# ML estimates (not first-principles results)

ML-r2SCAN meta-GGA run on Ba₃Nb₂O₈ in #148 finished: static permittivity = 13.4